Surrogate-model predictions

Formula & Theory & Remark & Work of separation [J m-2] \\
\hline
KF(100) on a BaO(100) substrate & ML-estimated r²SCAN+rVV10 & - & 0.7 \\
CoSn$_{2}$(101) on a KLaTe$_{2}$(11-20) substrate & ML-estimated r²SCAN+rVV10 & this method failed a lab check: work of separation & 0.7 \\
Sc(0001)/TaSi$_{2}$(10−11) & ML-estimated r²SCAN+rVV10 & this method has passed no lab check, and failed one on pairs that react & 3.3 \\
Fm-3m ScB12(110) on I-43m Pd16S7(110) & ML-estimated r²SCAN+rVV10 & - & 3.4 \\
TiGe$_{2}$(001) on a rhombohedral Ga$_{2}$O$_{3}$(0001) substrate & ML-estimated r²SCAN+rVV10 & this method failed a lab check: work of separation & 1.5 \\
LaRu$_{2}$(111) on a TiSi$_{2}$(001) [Fddd] substrate & ML-estimated r²SCAN+rVV10 & - & 2.9 \\
PtSn(10-10) on an In(110) substrate & ML-estimated r²SCAN+rVV10 & - & 1.6 \\
SmRh(111) on an YSe(100) substrate & ML-estimated r²SCAN+rVV10 & - & 1.9 \\
CoSn(0001) on a Ti$_{3}$AlC(111) substrate & ML-estimated r²SCAN+rVV10 & - & 4.6 \\
Sb$_{2}$Te(0001) on a Pd$_{2}$Si(0001) substrate & ML-estimated r²SCAN+rVV10 & - & 1.3 \\
ScNi$_{2}$(111) on a NbIr(110) substrate & ML-estimated r²SCAN+rVV10 & - & 4.6 \\
HfRu(110) on a NbGa$_{3}$(112) substrate & ML-estimated r²SCAN+rVV10 & - & 3.7 \\